# Predictions of a model fitted to DFT for materials that may not exist

We ran ML-r²SCAN+rVV10 on a cubic BaF2(110)/palmierite-type Sr3V2O8(0001) junction (remark: this method failed a lab check) and found that its ideal work of separation is 0.93 J/m2. When Np2Sr3Ba3Cs2O12 [#9] is calculated with ML-r²SCAN+U, the average electron effective mass is 21.5 m0. When the Ir3Ni3La2 (20-23) surface [#187] is calculated with ML-r2SCAN, the surface formation energy is 1.80 J/m2. We ran ML-r2SCAN on La10Sc2Si3Sn5 [Amm2] and found that its bare plasma frequency ωpl is 1.43 eV. We ran ML-DD-RSH-CAM on Co on Ni's site in Ni6GeO8 [Fm-3m] (remark: further charges may be stable) and found that its acceptor ionization energy (0/-) is 4.67 eV. We ran ML-r2SCAN on the Ga3TiSc (212) surface [#62] and found that its surface formation energy is 1.40 J/m2. When the WNiAcNaO6 (100) surface [#11] (from the bulk band edges) is calculated with ML-HSE06, the IP is 6.94 eV. When the Cu2AuIn (110) surface [#216] is calculated with ML-r2SCAN, the work function is 4.62 eV. When amorphous Zn37In35Sn28 oxide is calculated with ML-r²SCAN+rVV10 (remark: a learned potential made the glass), the density is 6.45 g/cm3. When the (100) surface of Na6AlGaO6 [P21/c] is calculated with ML-r2SCAN, the surface formation energy is 0.75 J/m2. We ran ML-r2SCAN on an amorphous SiO2–HfO2 dielectric stack incorporating a layer of Mg–Ta–O with cation fractions of 75% Mg and 25% Ta (remark: a learned potential made the glass; this method failed a lab check; the HfO2 is largely crystalline) and found that its ΔVT is -0.256 V. When Ti6AsO12 [R-3] is calculated with ML-r2SCAN, the bulk elastic modulus is 206 GPa. We ran ML-r²SCAN+rVV10 with HSE06 band edges on monolayer WSe2 on In(101) (remark: this method failed a lab check) and found that its n-SBH is 0.52 eV. When the Ni4YSb2 (211) surface [#136] is calculated with ML-PBEsol, the work function is 4.21 eV. When MgTa24Mo2C15N4 [Pm] is calculated with ML-r2SCAN, the bare plasma frequency ωpl is 3.01 eV. We ran ML-r²SCAN+rVV10 on the MgCs4Br6 (11-20) surface [#167] and found that its IP is 5.71 eV.